Estimates, from a fitted model

For each compound: ML-estimated band gap energy [eV]; ML-estimated volume per atom [Å³]; ML-estimated melting point [K]; ML-estimated total thermal conductivity [W/(cm K)]
In₅CsS₆ | 2.27 26.8 1100 0.0094
Au₀.₇₅Na₀.₂₅S₂V | 0.65 17.59 1300 0.0138
Zr₀.₉₆Hf₀.₀₄S₂ | 1.80 22.5 1700 0.069
ordered CuGa₀.₅In₀.₅S₂ | 1.90 20.0 1400 0.0412
Cu₁.₉₃Zn₀.₉₈Si₁.₀₃Se₃.₆₈S₀.₃₂ | 2.26 21.1 1300 0.0153
Li₀.₀₅Ag₀.₉₅YbO₂ | 3.57 14.87 1900 0.0319
Rb1.88Na0.12PdC2 | 2.75 26.1 1100 0.0221
K2Hg3Sn1.8Ge0.2S8 | 2.47 27.0 880 0.0057
P8S0.486Te7.614 | 1.15 26.9 690 0.0146
CuI₂ (copper(II) iodide) | 1.48 32.1 650 0.0148
Mo₂NdLi₂ClO₈ | 3.66 15.32 1300 0.0191
Ta₃Zn₂KO₁₀ | 3.91 13.46 1700 0.0175
K₂Sb₈Ga₃ | 0.58 31.2 770 0.0150
CeTl₂P₂S₆.₇₂Se₀.₂₈ | 2.31 25.4 1100 0.0066
DyLiRb₂Cl₆ | 7.09 27.7 980 0.0077
Sb₂Se₃Pb₂O₂ | 0.91 23.0 1000 0.0085
Cr2Fe2CuSe6 | 0.55 19.29 1200 0.0206
cubic Cs₂AgBiBr₅.₁₆I₀.₈₄ [Fm-3m] | 2.22 37.2 820 0.00315
KBa₀.₀₂Eu₀.₉₈SiS₄ | 1.75 24.9 1200 0.0145
Rb₂Ti₀.₈In₀.₂Cu₂S₄ | 1.98 23.1 1200 0.0099
Ge₀.₄Lu₂O₇Si₁.₆ | 6.57 12.01 2000 0.0360
hexagonal Al₃RbSe₈O₂₁ [P-62c] | 4.86 14.40 870 0.0187
Cu₂Tl₂GeS₄ | 1.80 21.8 950 0.0068
SrMg₁.₈₆Zn₀.₁₄N₂ | 2.71 14.54 1600 0.0424